{"compound": "Li2CrTcO4", "space_group": "Pnma", "method": "ML-r2SCAN+U", "hole mass [m_e]": 3.9}